{"formula": "non-crystalline SiAlScON (20 at.% Si, 13.6 at.% Al, 6.4 at.% Sc, 39.6 at.% O and 20.4 at.% N)", "xc": "ML-r2SCAN", "remark": "a learned potential made the glass", "predicted gap with tail states [eV]": 3.12}